According to ML-DFT (r2SCAN), Pr2Cd10Ge2H2O19 [Cmc21] has an integrated intensity of the strongest infrared absorption band of 2415 km/mol.
According to ML-DFT (r2SCAN), monoclinic As2 F1 Nd5 O10 [C2/m] has an integrated intensity of the strongest infrared absorption band of 1845 km/mol.
According to ML-DFT (r2SCAN), NaLi3O2 [Ia-3] has an integrated intensity of the strongest infrared absorption band of 840 km/mol.
At the ML-DFT (r2SCAN) level, rhombohedral Gd3 O40 Rb6 Ta13 [R-3c] shows an integrated intensity of the strongest infrared absorption band of 9718 km/mol.
At the ML-r2SCAN+rVV10 and r2SCAN level, monoclinic Hg1 Se3 Zn2 [Cc] shows an integrated intensity of the strongest infrared absorption band of 214 km/mol.
According to ML-DFT (r2SCAN), tetragonal Ag3 O12 Re1 Tc2 [P4<sub>2</sub>nm] has an integrated intensity of the strongest infrared absorption band of 3562 km/mol.
At the ML-DFT (r2SCAN) level, cubic Cl15 Co1 Hf6 [Im-3m] shows an integrated intensity of the strongest infrared absorption band of 2414 km/mol.
At the ML-r2SCAN+U and HSE06 level, monoclinic Cr2 Mo1 O8 [Cm] shows an integrated intensity of the strongest infrared absorption band of 3803 km/mol.
At the ML-PBEsol+U level, orthorhombic O4 Sc1 Ta1 [Cmmm] shows an integrated intensity of the strongest infrared absorption band of 2917 km/mol.
According to ML-DFT (r2SCAN), Sr3Lu4O9 [R32] has an integrated intensity of the strongest infrared absorption band of 3236 km/mol.
According to ML-DFT (r2SCAN), cubic Cs2 F6 Pd1 [Fm-3m] has an integrated intensity of the strongest infrared absorption band of 822 km/mol.
At the ML-DFT (r2SCAN) level, Ag2HgSiSeS3 [Cm] shows an integrated intensity of the strongest infrared absorption band of 749 km/mol.